Machine-learning estimates for materials that may not exist

| compound | symmetry | method | E_coh [eV atom⁻¹] |
|---|---|---|---|
| SrLa7 | Immm | ML-r2SCAN | 3.62 |